- Sc4Co3Ni (No. 123): ML-r²SCAN shear modulus of elasticity 65 GPa
- MnBiAl2 (No. 8), neutral vacant Mn site, Mn-rich: ML-r²SCAN defect formation energy 0.64 eV
- CaAl2Te2O2 (P21/c), (10-2) surface: ML-r2SCAN+rVV10 valence band maximum below the vacuum level 5.35 eV
- amorphous 79.5SiO2·12Ta2O5·8.4Y2O3: an ML model of a learned potential specific mass 3.62 g cm⁻³